These calculated values have been blurred a little, so none is exact

With approximate HSE06, we obtain for a nearest-neighbor pair of a H atom at an interstitial site and Nb in place of one Hf atom in baddeleyite-type HfO2 a +2/+1 level relative to the VBM of 3.43 eV.